Estimates, from a fitted model

For each compound: ML-estimated linear thermal expansion coefficient [10⁻⁶/K]; ML-estimated formation enthalpy [eV per atom]; ML-estimated heat conductivity [W/(m K)]
Y3FeO6 | 8.9 -3.38 5.2
Mg2FeCl6 | 20.8 -1.86 2.30
SrTaSe3 (P6_3/mmc) | 13.1 -1.43 2.92
Mn2Ni2SO6 | 10.1 -1.63 3.09
Lu3Sn | 12.0 -0.53 9.5
BeCo2O3 | 10.8 -1.84 7.8
SrZn0.08Cr0.92O3 | 11.0 -2.65 2.59
Eu6PtW3O20 | 7.4 -2.85 3.29